Machine-learning estimates, not calculations

Calculations on P63/mmc AuSn(0001) on P63/mmc Tl(0001) with ML-estimated r²SCAN+rVV10 yield a work of separation of 1.6 J/m².
Calculations on fcc Au (100) deposited on tetragonal TaAs (103) with ML-estimated r²SCAN+rVV10 yield a work of separation of 1.8 J/m².